Values estimated by a neural network for known or invented materials:

## MgEr/InAlP2(001) contact
ML-r2SCAN with HSE06 band edges results
remark: this method failed a lab check; 4f levels left out
electron Schottky barrier: 0.78 eV

## WRh3/α-Ga2O3(0001) contact
ML-r2SCAN with HSE06 band edges results
remark: this method failed a lab check
electron Schottky barrier: 1.27 eV

## V3Rh/BP(001) contact
ML-r2SCAN with HSE06 band edges results
remark: this method failed a lab check
electron Schottky barrier: 1.09 eV

## MoN/c-BN(001) contact
ML-r2SCAN with HSE06 band edges results
remark: this method failed a lab check
electron Schottky barrier: 3.89 eV

## PtCoO2/Si(100) contact, with interfacial Zn
ML-r2SCAN with HSE06 band edges results
remark: this method failed a lab check
electron Schottky barrier: 0.41 eV

## Pd2B/Si(100) contact, with interfacial P
ML-r2SCAN with HSE06 band edges results
remark: this method failed a lab check
electron Schottky barrier: 0.43 eV

## ScSi on H-terminated diamond(111)
ML-r2SCAN with HSE06 band edges results
remark: this method failed a lab check
electron Schottky barrier: 4.34 eV

## VNi2/AlN(0001) contact
ML-r2SCAN with HSE06 band edges results
remark: this method failed a lab check
electron Schottky barrier: 2.93 eV

## V4As3 on diamond(111)
ML-r2SCAN with HSE06 band edges results
remark: this method failed a lab check
electron Schottky barrier: 3.97 eV

## TiZn2/ZnO(0001) contact
ML-r2SCAN with HSE06 band edges results
remark: this method failed a lab check
electron Schottky barrier: -0.95 eV

## Ta2AlC/BP(001) contact
ML-r2SCAN with HSE06 band edges results
remark: this method failed a lab check
electron Schottky barrier: 0.90 eV

## ZrRuSi/Ge(100) contact
ML-r2SCAN with HSE06 band edges results
remark: this method failed a lab check
electron Schottky barrier: 0.46 eV

## LaB6/c-BN(001) contact
ML-r2SCAN with HSE06 band edges results
remark: this method failed a lab check
electron Schottky barrier: 2.73 eV

## MgIn/AlGaN2(0001) contact
ML-r2SCAN with HSE06 band edges results
remark: this method failed a lab check
electron Schottky barrier: 1.89 eV

## Ta2AlC/Cd2SeTe(001) contact
ML-r2SCAN with HSE06 band edges results
remark: this method failed a lab check
electron Schottky barrier: -0.13 eV

## Re2P on AlGaN2(0001)
ML-r2SCAN with HSE06 band edges results
remark: this method failed a lab check
electron Schottky barrier: 1.55 eV